Machine-learning estimates, not calculations

crystal  theory  remark  result
cubic Ni3Si (100)/hexagonal Nb3Se4 (11-20)  ML-predicted r2SCAN+rVV10  -  work of separation (WoS) 2.1 J m-2
I-4 Ni3P(110) on Pm-3m SrTl(100)  ML-predicted r2SCAN+rVV10  -  work of separation (WoS) 2.14 J m-2
monoclinic TaSb2 (10-1)/rhombohedral AgScO2 (11-20)  ML-predicted r2SCAN+rVV10  this method failed a lab check: work of separation  work of separation (WoS) 0.65 J m-2
CuPd(110) on Al2SiO5(101) (andalusite structure)  ML-predicted r2SCAN+rVV10  this method failed a lab check: a work of adhesion's change between two substrates  interfacial cleavage energy 0.82 J m-2
cubic Ca2Nb2O7 (110)/cubic BaZrO3 (110)  ML-predicted r2SCAN+rVV10  -  work of separation (WoS) 1.16 J m-2
rhombohedral GeTe (11-20)/tetragonal AgGaTe2 (110)  ML-predicted r2SCAN+rVV10  -  work of separation (WoS) 0.67 J m-2
cubic HfN (100)/cubic Rh (111)  ML-predicted r2SCAN+rVV10  -  work of separation (WoS) 3.96 J m-2
TiO2 (101) (P42/mnm)/monoclinic SrGa4O7 (100)  ML-predicted r2SCAN+rVV10  -  work of separation (WoS) 2.02 J m-2
tetragonal Pd4Se (110)/cubic CeO2 (110)  ML-predicted r2SCAN+rVV10  this method failed a lab check: work of separation  work of separation (WoS) 1.64 J m-2
cubic NbRh3 (110)/cubic CsBr (110)  ML-predicted r2SCAN+rVV10  this method failed a lab check: work of separation  work of separation (WoS) 0.75 J m-2
R-3m KPrS2(10-14) on I4/mmm Pr2O2Te(103)  ML-predicted r2SCAN+rVV10  -  work of separation (WoS) 0.91 J m-2
hexagonal YbSi2 (11-21)/tetragonal TiAl (110)  ML-predicted r2SCAN+rVV10  -  work of separation (WoS) 2.73 J m-2